Estimates, from a fitted model

Columns: ML-estimated energy of formation [eV atom⁻¹]; ML-estimated thermal conductivity [W/(cm K)]; ML-estimated Debye temperature θ_D [kelvins]; ML-estimated hardness [gigapascals]
Cmmm OsI4: -0.05 0.0108 107 1.02
P21/m H2CO3: -1.22 0.0263 323 1.26
sodium lutetium tetrafluoride (NaLuF4): -3.97 0.0397 344 1.94
Ni0.86Co0.15Se: -0.38 0.062 284 2.08
Al3W5: -0.09 0.196 401 11.4
Cs4Cd5Br14: -1.48 0.00416 126 0.494
TaIn: -0.01 0.200 253 3.94
Ba3NiO4: -2.46 0.0149 275 4.42
C2/m SbBr4: -0.55 0.0067 111 0.58
Ba9Ca2W5O26: -2.98 0.0176 345 6.8
As0.6P0.4: -0.02 0.091 258 3.04
Ca2MnN3: -0.98 0.0487 490 7.0
Ge2Nd2O7: -2.90 0.0221 435 7.8
Cs2RbBiCl6: -1.79 0.00381 143 0.63
CrRh: -0.10 0.425 445 3.11
Ni5Sb3: -0.28 0.228 298 4.35
Li2AgS2: -0.93 0.0256 286 1.16
TaI5: -0.47 0.0069 99.3 0.88
Ge2H2O3: -1.19 0.0215 281 2.15
Ca2Sc2In3: -0.51 0.136 260 2.50
Ti2SnP9Ru3O33: -2.29 0.0286 458 8.8
La2S2C2: -1.53 0.0316 262 3.67
yttrium dichloride (YCl2) (Fm-3m): -2.31 0.086 238 1.74
Aea2 Si4Pt: -0.27 0.146 433 9.5